Estimated by a model fitted to DFT

{"compound": "Pa-3 MgTe₂(100) grown on I-42d SiO₂(110)", "method": "ML-predicted r2SCAN+rVV10", "W_sep [J/m2]": 1.33}
{"compound": "P6₃/mmc PdTe(10-11) grown on P6₄22 TaSi₂(0001)", "method": "ML-predicted r2SCAN+rVV10", "W_sep [J/m2]": 2.69}